Estimates for ideal, clean interfaces

Pm-3m YAg(110) on Pm-3m YMg(110) | estimated r²SCAN+rVV10 | ideal work of separation (W_sep) 1.9 J m-2
Mn2Au(110) [I4/mmm] grown on TmN(100) [Fm-3m] | estimated r²SCAN+rVV10 (remark: this method failed a lab check: work of separation) | ideal work of separation (W_sep) 1.77 J m-2
AlNbO4(20-1) [C2/m] grown on BP(110) [F-43m] | estimated r²SCAN+rVV10 | ideal work of separation (W_sep) 0.56 J m-2
Sc5Ge3(10-10) [P6_3/mcm] grown on CuGaS2(101) [I-42d] | estimated r²SCAN+rVV10 (remark: this method failed a lab check: work of separation) | ideal work of separation (W_sep) 2.18 J m-2